# Estimates from a network trained on simulations for materials that may not exist (not simulated directly)

| Formula | Space group | Case | Method | Remark | Result |
|---|---|---|---|---|---|
| Cu(111) on MgGa2O4(001) (spinel structure) | - | - | ML-r2SCAN+rVV10 with HSE06 band edges | - | electron Schottky barrier 1.66 eV |
| P6̄m2 MoP (0001)/P6₃/mmc InSe (0001) stack | - | - | ML-r2SCAN+rVV10 with HSE06 band edges | this method failed a lab check | electron Schottky barrier 0.57 eV |
| VMn₄In₃Mg(0 0 1) surface | C2/m | - | an ML model of the study of adsorption in HSE06 (starting from r2SCAN's structures) | - | HSE06 adsorption energy of H -0.27 eV |
| Cs₃VO₂S₂ | Fmm2 | - | ML-r2SCAN+rVV10 | - | average electron effective mass 2.62 m₀ |
| amorphous yttrium-zirconium-titanium (43 at.% Y, 36 at.% Zr and 21 at.% Ti) | - | - | ML-r²SCAN | a learned potential made the glass | ΔEf 0.21 eV atom⁻¹ |
| Ca₃AsCl₃ | Pm3̄m | germanium on the arsenic site | ML-HSE06 | further charges may be stable | acceptor ionization energy (0/-1) 1.19 eV |
| Al0.75Ga0.25As/In0.625Al0.25Ga0.125P on GaAs0.875P0.125(001) | - | - | ML-HSE06 + spin-orbit coupling | this method failed a lab check | conduction band discontinuity ΔEc (positive if higher in In₀.₆₂₅Al₀.₂₅Ga₀.₁₂₅P) 0.01 eV |
| Ti₂Y₂S₇ in contact with Ge₇Sn | - | - | ML-r2SCAN with hybrid band edges | a learned potential made the glass; this method failed a lab check | conduction band discontinuity ΔEc (positive if higher in Ti₂Y₂S₇) 1.63 eV |